ML-DFT-r2SCAN gives MgSc on amorphous HfO2 (remark: a learned potential made the glass) a work of adhesion W$_{ad}$ for rigid separation of 2.83 J m⁻².
ML-DFT-HSE06 gives K5Ti3ON5 (space group Ima2) a ΔE$_f$ of -1.06 eV atom⁻¹.
ML-DFT-r2SCAN gives cubic FeP$_3$ (space group Im$\bar{3}$, No. 204) a bulk resistivity at room temperature of 92 μΩ-cm.
ML-DFT-r2SCAN predicts that paired Se-on-Si and Si-on-Se antisites in trigonal Si(SeO$_3$)$_2$ (space group P$\bar{3}$, No. 147) (charge: 0) has a formation energy of a pair of neighbouring anti-site defects of 3.09 eV.